Estimates from a network trained on simulations for known or invented materials (not calculations).

According to ML-r²SCAN+rVV10, yttrium monotelluride (YTe) (space group No. 225) has a DOS at the Fermi level (SOC included) of 0.573 per eV per atom.